Formula  Symmetry  Theory  Predicted VBM–CBM gap [eV]
CsLiRuF6  P312, #149  ML-HSE06  2.49
RbHf2N3  P63/mmc, #194  ML-HSE06  2.57
Hf3ZrIn4F20  P-1, #2  ML-HSE06  3.82
La18O21N4  R32  ML-HSE06  2.89